Q: What does ML-DFT (r2SCAN) give for SnFeGaNb (space group F-43m)?
A: The vt is 2.56 km s⁻¹.